Crystal & Space group & Case & Method & Remark & Result \\
\hline
amorphous strontium yttrium germanium oxide (Y/(Sr+Y+Ge) = 0.43, Ge/(Sr+Y+Ge) = 0.13) & - & - & an ML model of a learned potential & - & mass density 4.51 g/cc \\
ordered ZnSe0.75Te0.25 & No. 215 & interstitial selenium (Se_i) & ML-r²SCAN with HSE06 band edges & further charges may be stable & E(0/+) - E_VBM 0.26 eV \\
CGeO4 & Cmmm & N on O's site & ML-r²SCAN with HSE06 band edges & further charges may be stable & E(−/0) - E_VBM 2.46 eV \\
Al9In4Ge2As9 & Pmna & Te on As's site & ML-r²SCAN with HSE06 band edges & further charges may be stable & E(0/+) - E_VBM 1.09 eV \\